Machine-learning estimates for real and hypothetical materials (not simulated directly)

triclinic Ba3CaGa3Al3O12Te (No. 1) was studied in ML-HSE06, where its predicted band gap equals 3.36 eV. Within ML-HSE06, tetragonal NaTlIn2Br8 (No. 82) is found to have a predicted band gap of 3.90 eV. Within ML-HSE06, triclinic ordered Hf0.75Ti0.25MgZn3N4 (No. 1) is found to have a predicted band gap of 2.75 eV. orthorhombic LiBF4 (No. 63) was studied in ML-HSE06, where its predicted band gap equals 10.56 eV. Within ML-HSE06, Ca2CuZrSe5 (Cmc21) is found to have a predicted band gap of 0.00 eV. Within ML-HSE06, orthorhombic ordered K0.25Na0.5Li0.25I (No. 63) is found to have a predicted band gap of 4.85 eV. orthorhombic CaPo2O5 (No. 60) was studied in ML-GW (G₀W₀@r²SCAN), where its predicted band gap equals 3.74 eV. monoclinic InDyP2Se6 (No. 4) was studied in ML-HSE06 (remark: 4f levels left out), where its predicted band gap equals 1.83 eV. SbPS3 (P21/c) was studied in ML-HSE06, where its predicted band gap equals 2.62 eV. monoclinic CuFe2O2(PO4) (No. 15) was studied in an ML model of an optimally tuned hybrid with spin-orbit coupling, where its predicted band gap equals 2.39 eV. MgB2O4 (P21/c) was studied in ML-HSE06, where its predicted band gap equals 8.17 eV. Within ML-evGW0, monoclinic Ta2Cu4Sb2WN4O9 (No. 12) is found to have a predicted band gap of 1.69 eV. triclinic C10H10BrNO3S (No. 2) was studied in ML-HSE06, where its predicted band gap equals 4.15 eV. BaAs2S4 (P2/c) was studied in ML-HSE06, where its predicted band gap equals 2.23 eV. Na2MgZr(PO4)2(SO4) (Cc) was studied in ML-HSE06, where its predicted band gap equals 6.09 eV. monoclinic Ag2HgSnTeSe3 (No. 8) was studied in ML-HSE06, where its predicted band gap equals 0.31 eV.